Surrogate-model predictions

ML-r2SCAN+rVV10 run on Pa-3 SrN2O6(100) on I4/mmm K2MgH4(001) finished: ideal work of separation = 0.32 J/m^2
ML-r2SCAN+rVV10 run on film of P6222 NbSi2(10-11) on P63/mmc Ti2AlN(0001) finished: ideal work of separation = 4.57 J/m^2
ML-r2SCAN+rVV10 run on film of Pm-3m Ti3AlN(111) on R-3m Bi4Se3(0001) finished: ideal work of separation = 2.42 J/m^2
ML-r2SCAN+rVV10 run on I4/m Ta4N5(001) on I4/mmm In(001) finished: ideal work of separation = 1.23 J/m^2